Machine-learning estimates, not calculations

Within estimated HSE06, Li on Ga's site next to Zr on Ga's site in wurtzite GaN (P63mc) (remark: shallow levels aren't counted) is found to have a (1+/0) thermodynamic transition level above the valence band edge of 0.13 eV.
A pair made of a C substitutional on O and a W substitutional on Zr (CO–WZr) in ordered Hf0.5Zr0.5O2 (Pc) (ordered alloy structure) was studied in ML-estimated HSE06 (remark: shallow levels aren't counted), where its (1-/2-) thermodynamic transition level above the valence band edge equals 4.81 eV.
Within ML-estimated HSE06, a pair made of a Ba substitutional on Zr and a C substitutional on O (BaZr–CO) in monoclinic zirconium oxide (remark: shallow levels aren't counted) is found to have a (1-/2-) thermodynamic transition level above the valence band edge of 3.43 eV.
Within surrogate HSE06, a pair made of a substitutional Pt impurity and a N interstitial (Pt_{Si}–N_{i}) in elemental silicon-I (remark: shallow levels aren't counted) is found to have a (1+/0) thermodynamic transition level above the valence band edge of 0.34 eV.
Within estimated HSE06, a pair made of a Mo substitutional on Zr and a Fe interstitial (Mo_{Zr}–Fe_{i}) in zircon-type ZrSiO4 (remark: shallow levels aren't counted) is found to have a (0/1-) thermodynamic transition level above the valence band edge of 5.07 eV.
Within ML-predicted HSE06, a pair made of a La substitutional on Al and a vanadium interstitial in alpha-aluminium oxide (R-3c) (remark: shallow levels aren't counted) is found to have a (2+/1+) thermodynamic transition level above the valence band edge of 4.18 eV.
Within ML-HSE06, a pair made of a Li substitutional on Ga and a Mo substitutional on Ga (LiGa–MoGa) in β-gallia (remark: shallow levels aren't counted) is found to have a (1-/2-) thermodynamic transition level above the valence band edge of 4.08 eV.
Within ML-estimated HSE06, a pair made of a C substitutional on O and a F substitutional on O (CO–FO) in cubic yttrium(III) oxide (remark: shallow levels aren't counted) is found to have a (1+/0) thermodynamic transition level above the valence band edge of 3.01 eV.
Within ML-HSE06, Ta on Ga's site next to Zr on Ga's site in zinc-blende GaAs (F-43m) (remark: shallow levels aren't counted) is found to have a (3+/2+) thermodynamic transition level above the valence band edge of 0.3 eV.
A pair made of a Sc substitutional on Hf and a Na interstitial (Sc_{Hf}–Na_{i}) in monoclinic hafnium dioxide (P21/c) was studied in ML-estimated HSE06 (remark: shallow levels aren't counted), where its (1+/0) thermodynamic transition level above the valence band edge equals 0.32 eV.
Within ML-HSE06, a pair made of a Si monovacancy and a Cu interstitial (V_{Si}–Cu_{i}) in α-quartz silicon dioxide (remark: shallow levels aren't counted) is found to have a (2-/3-) thermodynamic transition level above the valence band edge of 5.64 eV.
Within ML-HSE06, a pair made of a Re substitutional on Mg and a Sc substitutional on Mg (ReMg–ScMg) in magnesia (Fm-3m) (remark: shallow levels aren't counted) is found to have a (2+/1+) thermodynamic transition level above the valence band edge of 4.36 eV.
Within ML-HSE06, a pair made of a C substitutional on O and a Sb substitutional on Sn (CO–SbSn) in rutile stannic oxide (P42/mnm) (remark: shallow levels aren't counted) is found to have a (3+/0) thermodynamic transition level above the valence band edge of 2.08 eV.
Within ML-predicted HSE06, a pair made of a Mg substitutional on Ge and an O substitutional on Si (MgGe–OSi) in zincblende Si0.5Ge0.5 (F-43m) (ordered alloy structure) (remark: shallow levels aren't counted) is found to have a (0/1-) thermodynamic transition level above the valence band edge of 0.79 eV.
Within ML-HSE06, a pair made of a Ca substitutional on In and a Si substitutional on In (CaIn–SiIn) in bixbyite indium sesquioxide (remark: shallow levels aren't counted) is found to have a (2+/1+) thermodynamic transition level above the valence band edge of 0.36 eV.
Within surrogate HSE06, a pair made of a Ga substitutional on Ge and a S substitutional on O (GaGe–SO) in hexagonal germanium oxide (remark: shallow levels aren't counted) is found to have a (0/1-) thermodynamic transition level above the valence band edge of 2.73 eV.
A pair made of an Au substitutional on Si and a vanadium interstitial in 4H-carborundum (P63mc) was studied in ML-predicted HSE06 (remark: shallow levels aren't counted), where its (1-/2-) thermodynamic transition level above the valence band edge equals 2.67 eV.
A pair made of a Ni substitutional on Al and a Te substitutional on N (NiAl–TeN) in wurtzite aluminium nitride was studied in ML-estimated HSE06 (remark: shallow levels aren't counted), where its (3+/2+) thermodynamic transition level above the valence band edge equals 0 eV.
O on C's site next to interstitial C in C (Fd-3m) was studied in ML-estimated HSE06 (remark: shallow levels aren't counted), where its (0/1-) thermodynamic transition level above the valence band edge equals 3.72 eV.
A pair made of a B substitutional on Ti and a Si substitutional on Ti (BTi–SiTi) in rutile (titania) was studied in surrogate HSE06 (remark: shallow levels aren't counted), where its (1+/0) thermodynamic transition level above the valence band edge equals 0.56 eV.
A pair made of a H interstitial and a Na interstitial (H_{i}–Na_{i}) in hexagonal lanthanum(III) oxide (P-3m1) was studied in ML-predicted HSE06 (remark: shallow levels aren't counted), where its (2+/0) thermodynamic transition level above the valence band edge equals 3.21 eV.
A pair made of a Nb substitutional on Zn and an O-on-Zn antisite defect (NbZn–OZn) in wurtzite zinc(II) oxide was studied in ML-predicted HSE06 (remark: shallow levels aren't counted), where its (3+/2+) thermodynamic transition level above the valence band edge equals 0.94 eV.
A pair made of a Ge substitutional on Si and a P substitutional on O (GeSi–PO) in zircon-type hafnium orthosilicate was studied in ML-estimated HSE06 (remark: shallow levels aren't counted), where its (7+/5+) thermodynamic transition level above the valence band edge equals 0.14 eV.
A pair made of an As substitutional on O and a F substitutional on O (AsO–FO) in ceria (cerium(IV) oxide) was studied in ML-HSE06 (remark: shallow levels aren't counted), where its (4+/2+) thermodynamic transition level above the valence band edge equals 1.62 eV.